| compound | space group | theory | hole mass [m_e] |
|---|---|---|---|
| Y2Pd(SeO3)4 | P2_1/c, no. 14 | ML-r²SCAN | 12.3 |